Machine-learning estimates, not calculations

Compound, Case, Theory, Result
InGaAs2, "+1 state of Ti in interstitial configuration, ordered zinc-blende", surrogate r2SCAN, migration barrier 0.96 eV
CdTe, "Te-site C with an adjacent Te vacancy in charge state -2, zinc-blende", ML-estimated HSE06, migration energy 1.9 eV